orthorhombic TaClF₈ (space group Pcca, #54) was studied in ML-HSE06, where its estimated energy gap equals 5.7 eV.

Within ML-HSE06, rhombohedral ordered Sr₀.₅Ba₀.₅O₂ (space group R3̄, #148) is found to have an estimated energy gap of 4.6 eV.